Surrogate-model predictions

ML-predicted HSE06 predicts that the nearest-neighbour pair of one F atom in place of a host O atom and interstitial Ni in cubic Sc2O3 (space group Ia-3) (remark: shallow levels aren't counted) has a thermodynamic +3/+2 level above the valence band of 1.94 eV.

ML-predicted HSE06 predicts that a complex of Be at a Hf site and N at an O site in Hf0.5Zr0.5O2 in hafnia's polar orthorhombic form, with Hf and Zr in alternate (001) planes has a E_B (neutral) of 3.28 eV.

surrogate HSE06 gives a complex of the Si vacancy and an extra, interstitial Mn atom in diamond cubic Si (space group Fd-3m) (remark: shallow levels aren't counted) a ε(+1/0) referenced to the valence band edge of 0.36 eV.

ML-estimated HSE06 predicts that mobile interstitial Cr, q = +1 in GeO2 (space group P3121) (α-quartz) has a migration enthalpy of 0.38 eV.

ML-predicted HSE06 predicts that the Fe-on-Mg substitution and the Al-on-Mg substitution side by side in MgO (space group Fm-3m) has a complex binding energy, Al_Mg(+1) + Fe_Mg(-1) + e⁻ → Al_Mg–Fe_Mg(-1) of 0.65 eV.

surrogate HSE06 predicts that the Ca_Al-Co_i complex in α-Al2O3 has a binding energy of the pair in charge state +1 of 1.12 eV.

ML-HSE06 gives a Zr atom occupying a Ga site beside substitutional Ga on the As sublattice in zinc-blende GaAs (remark: shallow levels aren't counted) a charge transition level (0/-1) below the conduction band minimum of 0.93 eV.

surrogate HSE06 gives Ga on Si's site next to Ru on C's site in 4H-SiC (remark: shallow levels aren't counted) a position of the 0/-1 level above the VBM of 2.68 eV.